Machine-learning estimates, not calculations

compound; space group; case; method; result
bixbyite In2O3; -; first-neighbour pair formed by S occupying one O site and interstitial C; estimated HSE06; binding energy (positive if they attract) (Fermi level at mid-gap) -0.26 eV
GaSb-I; -; F at a site normally held by Sb and one O atom in place of a host Sb atom side by side; ML-HSE06; binding energy (positive if they attract) (between neutral defects) 0.84 eV
HfO2; Pca21; Br on O's site next to N on O's site; ML-HSE06; binding energy in the neutral charge state 3.83 eV
wurtzite AlN; P63mc; nearest-neighbour pair of Lu on the Al sublattice and substitutional Ti on the Al site; estimated HSE06; binding energy associated with Lu_Al(0) + Ti_Al(-1) → Lu_Al–Ti_Al(-1) 0.29 eV
4H-SiC; -; Te atom occupying a Si site beside a Ga_Si substitution; surrogate HSE06; binding energy (positive if they attract) (between neutral defects) 2.63 eV
c-Si; -; N in place of one Si atom next to a Fe_i interstitial; ML-HSE06; complex binding energy, N_Si(0) + Fe_i(+1) → N_Si–Fe_i(+1) 1.02 eV
rutile SnO2; -; C_O-Si_Sn pair; ML-HSE06; binding energy for all-neutral constituents 1.36 eV
zinc-blende InP; -; nearest-neighbor pair of a zinc atom occupying an indium site and rhenium in place of one indium atom; ML-estimated HSE06; binding energy (positive if they attract) (Re_In(+2) + Zn_In(-1) → Re_In–Zn_In(+1)) 0.56 eV
tetragonal GeO2; -; nearest-neighbor pair of Cu replacing a Ge atom and substitutional Al on the Ge sublattice; estimated HSE06; pair binding energy for a Fermi level at mid-gap -0.43 eV
zinc-blende GaAs; -; Al_Ga-As_Ga complex; ML-estimated HSE06; binding energy with pair and constituents neutral 0.08 eV
CuAu-I ordered InGaAs2; P-4m2; nearest-neighbor pair of the indium vacancy and fluorine substituting for arsenic, an ordered alloy; estimated HSE06; binding energy for F_As(+2) + v_In(-2) → F_As–v_In(0) 2.24 eV
sapphire (Al2O3); -; nearest-neighbor pair of an extra, interstitial Li atom and substitutional Li on the Al sublattice; ML-predicted HSE06; fixed-charge binding energy for Li_Al(+1) + Li_i(+1) → Li_Al–Li_i(+2) 0.31 eV
diamond-cubic Ge; -; one Sn atom in place of a host Ge atom and Si at a site normally held by Ge side by side; ML-estimated HSE06; binding energy for Si_Ge(0) + Sn_Ge(0) → Si_Ge–Sn_Ge(0) 0.01 eV
molybdenite (MoS2); P63/mmc; substitutional Ge on the Mo sublattice paired with W at a Mo site; surrogate HSE06; binding energy (positive if they attract) (Fermi level at the conduction band's bottom) -0.18 eV
β-Si3N4; P63/m; complex of the C-on-Si substitution and Zr occupying one Si site at nearest-neighbour separation; ML-HSE06; association energy for C_Si(-2) + Zr_Si(0) → C_Si–Zr_Si(-2) 1.83 eV
ceria (CeO2); -; vacant Ce site and the Be-on-Ce substitution on neighbouring sites; surrogate HSE06; neutral binding energy 1.31 eV